Estimates from a network trained on simulations for materials that may not exist (not calculations).

ML-r²SCAN gives PdRh8Hf2 (space group C2/m) a Drude plasma energy ħΩ_p of 3.56 eV.
ML-r²SCAN predicts that La<sub>2</sub>Rh<sub>3</sub>AgPb<sub>4</sub> (space group P-4m2) has a Drude plasma energy ħΩ_p of 3.71 eV.
ML-r²SCAN predicts that ZrSc6Al3Sn6 (space group P-62m) has a Drude plasma energy ħΩ_p of 2.76 eV.
ML-r²SCAN gives Ba<sub>4</sub>Sr<sub>2</sub>AlGa<sub>3</sub>Pt<sub>9</sub> (space group P1) a Drude plasma energy ħΩ_p of 2.57 eV.
ML-r²SCAN gives Hf<sub>4</sub>GaIn<sub>5</sub> (space group P4/mmm) a Drude plasma energy ħΩ_p of 4.86 eV.
ML-r²SCAN predicts that TiSn<sub>6</sub> (space group P6<sub>3</sub>/mmc) has a Drude plasma energy ħΩ_p of 4.72 eV.
ML-r²SCAN gives CdSnAsP (space group R3m) a Drude plasma energy ħΩ_p of 0.61 eV.
ML-r²SCAN gives TiRhIr6 (space group Fm-3m) a Drude plasma energy ħΩ_p of 7.01 eV.
ML-r²SCAN predicts that Zr4RhIr2 (space group R-3m) has a Drude plasma energy ħΩ_p of 4.24 eV.
ML-r²SCAN gives Sr<sub>2</sub>ScIn<sub>9</sub>Co (space group I4/mcm) a Drude plasma energy ħΩ_p of 3.21 eV.
ML-r²SCAN predicts that LiBa3Os2O9 (space group P-6m2) has a Drude plasma energy ħΩ_p of 0.65 eV.
ML-r²SCAN predicts that Sr<sub>3</sub>PdPt<sub>3</sub> (space group I4/mmm) has a Drude plasma energy ħΩ_p of 2.32 eV.
ML-r²SCAN gives ScZr<sub>2</sub>Ru<sub>4</sub>Pb<sub>2</sub>Si<sub>2</sub> (space group Immm) a Drude plasma energy ħΩ_p of 2.50 eV.
ML-r²SCAN gives Fe5Al3 (space group Im-3m) a Drude plasma energy ħΩ_p of 5.19 eV.
ML-r²SCAN predicts that Hf<sub>3</sub>Co<sub>8</sub>Au (space group P3m1) has a Drude plasma energy ħΩ_p of 2.52 eV.
ML-r²SCAN predicts that Ti<sub>4</sub>CuZn (space group P4/mmm) has a Drude plasma energy ħΩ_p of 3.25 eV.